Properties predicted by machine learning for materials that may not exist (not first-principles results).

BaCu$_{2}$O$_{2}$ (001)/ZnO (10$\bar{1}$0) interface by ML-r2SCAN+rVV10 with HSE06 band edges -> valence offset (film less substrate) 1.18 eV
Mg$_{3}$Sb$_{2}$ (10$\bar{1}$1)/Sr$_{3}$P$_{2}$O$_{8}$ (01$\bar{1}$2) interface by ML-r2SCAN+rVV10 with HSE06 band edges -> valence offset (film less substrate) 4.77 eV
Nd$_{2}$O$_{2}$Se (0001)/Si (111) interface, fit 2 by ML-r2SCAN+rVV10 with HSE06 band edges (remark: 4f levels left out) -> valence offset (film less substrate) -1.45 eV
R-3m RbDyS2(10-14) on I-42d CuGaSe2(110) by ML-r2SCAN+rVV10 with HSE06 band edges (remark: 4f levels left out) -> valence offset (film less substrate) -1.02 eV
Mg$_{2}$Si (110)/CuAlS$_{2}$ (101) interface, fit 2 by ML-r2SCAN+rVV10 with HSE06 band edges -> valence offset (film less substrate) 1.42 eV
Dy$_{2}$O$_{3}$ (110)/CuAlS$_{2}$ (110) interface by ML-r2SCAN+rVV10 with HSE06 band edges (remark: 4f levels left out) -> valence offset (film less substrate) -2.47 eV
SrCN$_{2}$ (01$\bar{1}$2)/InAs (100) interface, fit 2 by ML-r2SCAN+rVV10 with HSE06 band edges -> valence offset (film less substrate) -1.75 eV
AlGa$_{3}$N$_{4}$ (010) [wurtzite (11-20)]/CaMg$_{2}$N$_{2}$ (0001) interface by ML-r2SCAN+rVV10 with HSE06 band edges -> valence offset (film less substrate) -0.72 eV
InP (100)/BeTe (111)B interface by ML-r2SCAN+rVV10 with HSE06 band edges -> valence offset (film less substrate) -0.26 eV
BAs (110)/BeAl$_{2}$O$_{4}$ (101) interface by ML-r2SCAN+rVV10 with HSE06 band edges -> valence offset (film less substrate) 4.23 eV
As$_{2}$S$_{3}$ (010)/Ge (111) interface by ML-r2SCAN+rVV10 with HSE06 band edges -> valence offset (film less substrate) -1.55 eV
ZnO (11$\bar{2}$0)/LuN (100) interface by ML-r2SCAN+rVV10 with HSE06 band edges -> valence offset (film less substrate) -1.94 eV
tetragonal ZrO$_{2}$ (100)/CdTe (110) interface, fit 3 by ML-r2SCAN+rVV10 with HSE06 band edges -> valence offset (film less substrate) -2.71 eV
SnSe$_{2}$ (0001)/HfS$_{2}$ (0001) interface by ML-r2SCAN+rVV10 with HSE06 band edges -> valence offset (film less substrate) 0.39 eV
MgCl$_{2}$ (0001)/Cu$_{2}$O (110) interface by ML-r2SCAN+rVV10 with HSE06 band edges -> valence offset (film less substrate) -4.80 eV
Cu$_{2}$HgSiTe$_{4}$ (110)/Ge$_{2}$Sb$_{2}$Te$_{5}$ (0001) interface by ML-r2SCAN+rVV10 with HSE06 band edges -> valence offset (film less substrate) -0.09 eV
Fm-3m NaBr(100) on I4/mmm Ca4Sb2O(001) by ML-r2SCAN+rVV10 with HSE06 band edges -> valence offset (film less substrate) -3.46 eV
CaI$_{2}$ (0001)/CuPN$_{2}$ (100) interface by ML-r2SCAN+rVV10 with HSE06 band edges -> valence offset (film less substrate) -1.09 eV
Pmc21 AlGaN2(100) [wurtzite (11-20)] on R-3c Ga2O3(01-12) by ML-r2SCAN+rVV10 with HSE06 band edges -> valence offset (film less substrate) 1.19 eV
BaO$_{2}$ (001)/CdZnTe$_{2}$ (001) [zincblende (100)] interface by ML-r2SCAN+rVV10 with HSE06 band edges -> valence offset (film less substrate) -1.52 eV
PbS (100)/Ca$_{2}$V$_{2}$O$_{7}$ (101) interface by ML-r2SCAN+rVV10 with HSE06 band edges -> valence offset (film less substrate) 3.40 eV
SnTe (100)/SnSe$_{2}$ (0001) interface by ML-r2SCAN+rVV10 with HSE06 band edges -> valence offset (film less substrate) 1.33 eV
Ba$_{2}$ZnN$_{2}$ (110)/SnO$_{2}$ (100) interface by ML-r2SCAN+rVV10 with HSE06 band edges -> valence offset (film less substrate) 3.08 eV
P42/nmc HfO2(101) on Pa-3 MgTe2(110), fit 2 by ML-r2SCAN+rVV10 with HSE06 band edges -> valence offset (film less substrate) -3.30 eV